Machine-learning estimates, not calculations

Calculations on a Ru(10-10) [P6_3/mmc]/RuAl(100) [Pm-3m] stack with estimated r²SCAN+rVV10 yield a work of separation W_sep of 5.46 J/m².
With estimated r²SCAN+rVV10, we obtain for Fm-3m ZrO2(110) on Cmcm TlI(010) a work of separation W_sep of 0.6 J/m².
With estimated r²SCAN+rVV10, we obtain for an YTaO4(001) [P2/c]/PtO2(010) [Pnnm] stack a work of separation W_sep of 2.31 J/m².
With estimated r²SCAN+rVV10, we obtain for F-43m BeSe(100) on P-4m2 AlGaAs2(001) [zincblende (100)] a work of separation W_sep of 0.9 J/m².